Estimates for ideal, clean interfaces

| Crystal | Functional | Work of separation [J/m²] |
|---|---|---|
| Pm-3m ZrIr3(111) on P63/mmc Ti2GaC(0001) | estimated r2SCAN+rVV10 | 5.52 |
| hexagonal Ti(10$\bar{1}$1) deposited on orthorhombic ZrGe$_{2}$(021) | estimated r2SCAN+rVV10 | 3.72 |